Machine-learning estimates for real and hypothetical materials:

| formula | symmetry | theory | ordinary refractive index at 589 nm |
|---|---|---|---|
| Sb4Se3SO2 | P-421c | ML-r2SCAN shifted to the HSE06 gap with spin–orbit coupling | 4.3 |
| GaGeAsSe | P63mc, no. 186 | ML-r2SCAN+rVV10 shifted to the HSE06 gap | 3.6 |